non-crystalline In₀.₆₈Zn₀.₂Sn₀.₀₇W₀.₀₅O₁.₅₁ was studied in ML-r2SCAN with HSE06's shift (remark: a learned potential made the glass; this method failed a lab check), where its predicted band gap energy by the Tauc method equals 2.37 eV. 1L PdS₂ contacted by IrO₂(110) was studied in ML-r2SCAN+rVV10 with HSE06 band edges (remark: this method failed a lab check), where its n-type SBH equals 1.14 eV. Within ML-DFT-r2SCAN, the cesium zinc iridium phosphide CsZnIrP₂ [No. 119] is found to have an elastic shear modulus of 24.7 GPa. an In₀.₅Al₀.₁₂₅Ga₀.₃₇₅Sb/AlGaSb (Al fraction 0.5625) heterostructure (substrate: InAs(001)) was studied in ML-HSE06+SOC (remark: this method failed a lab check), where its barrier height for holes going from In₀.₅Al₀.₁₂₅Ga₀.₃₇₅Sb to Al₀.₅₆₂₅Ga₀.₄₃₇₅Sb equals 0.35 eV. Ba₂Pr₃Ag₃Sb₄P₄ [No. 14] was studied in ML-DFT-HSE06 (remark: 4f levels left out), where its predicted E_g equals 0.00 eV. The (230) surface of intermetallic TiIn₄₂Ga₇Au₇ [No. 31] was studied in ML-RPBE, where its E_ads of CH₃ (RPBE) equals 0.79 eV. IrTe₂/GaAs(100) was studied in ML-r2SCAN with HSE06 band edges (remark: this method failed a lab check), where its n-type SBH equals 0.85 eV. Gd11Y5O24 [C2] was studied in ML-DFT-HSE06, where its high-frequency dielectric constant ε_∞ equals 3.66. Zr on the Zn site (ZrZn) in ZnSiAs₂ [No. 122] was studied in ML-r2SCAN with HSE06 band edges (remark: further charges may be stable), where its (0/-) level relative to the valence band maximum equals 1.61 eV. Interstitial O in Tm3B5O12 [Pmna] was studied in ML-DD-RSH-CAM (remark: further charges may be stable; 4f levels left out), where its (+/0) level relative to the valence band maximum equals 2.16 eV. Within ML-r2SCAN+rVV10 with HSE06 band edges, the Ta(110)/YPO₄(100) interface is found to have an n-type SBH of 3.20 eV. The (221) surface of beryllium hydride BeH₂ [No. 136] was studied in ML-DFT-r2SCAN, where its ionisation energy equals 6.79 eV. Mn₇H₁₆F₃NO₃S [No. 2] was studied in ML-r2SCAN+rVV10, where its effective hole mass equals 14.0 m₀. Within ML-DFT-r2SCAN, the (100) surface of RbK3Na12Si4O16 [I4/m] is found to have a surface energy γ of 0.71 J m⁻². Within ML-r2SCAN+rVV10, non-crystalline Ga₀.₂₆Te₀.₁Se₀.₆₄ (remark: a learned potential made the glass) is found to have a formation energy per atom of -0.34 eV atom⁻¹. Within ML-r2SCAN+rVV10 with HSE06 band edges, CaSe(100) on a Ca₂Nb₂O₇(110) substrate, coincidence cell 2 is found to have a barrier height for holes going from CaSe to Ca₂Nb₂O₇ of 1.46 eV.